Machine-learning estimates, not calculations

baddeleyite-type hafnium dioxide, (Li_i + O_i) complex by estimated HSE06 -> binding energy (positive if they attract) (Fermi level at the host's own trapped hole's level) -0.85 eV
4H-SiC (P63mc), interstitial Be next to interstitial N by ML-HSE06 (remark: shallow levels aren't counted) -> transition level above valence band (+1/-1) 2.89 eV